tetragonal CuInSiS$_4$ in I$\bar{4}$, tetragonal, substitutional Ni impurity at the Cu site; ML-r2SCAN with HSE06 band edges (remark: further charges may be stable); acceptor ionization energy (0/−) 2.43 eV